A fitted model's guesses for real and hypothetical materials

When cubic Cu6PMoO8 (space group F-43m, cubic) is calculated with ML-HSE06, the predicted E_gap is 0.08 eV. When orthorhombic BiRh7W4O20 (space group P21212, orthorhombic) is calculated with ML-HSE06, the predicted E_gap is 1.38 eV. When monoclinic Ga3HfBr7 (space group Cm, monoclinic) is calculated with ML-HSE06, the predicted E_gap is 3.04 eV. When tetragonal BaZrNb2O8 (space group I-4, tetragonal) is calculated with ML-HSE06, the predicted E_gap is 5.32 eV. We ran ML-HSE06 on tetragonal Ga4Sn9Bi6S24 (space group P4/mmm, tetragonal) and found that its predicted E_gap is 1.00 eV. When Sr2Zr3RuF20 (space group P1) is calculated with ML-HSE06, the predicted E_gap is 3.05 eV. When monoclinic CaTiSnO5 (space group C2/c, monoclinic) is calculated with ML-DD-r²SCANH, the predicted E_gap is 5.60 eV. We ran ML-HSE06 on orthorhombic Sr2TiInS5 (space group Cmc21, orthorhombic) and found that its predicted E_gap is 2.25 eV.